bilayer YI3 | ML-r2SCAN+rVV10 (remark: this method failed a lab check) | separation energy per unit area: 0.171 J/m^2
bilayer of NiTe | ML-r2SCAN+rVV10 (remark: this method failed a lab check) | separation energy per unit area: 0.607 J/m^2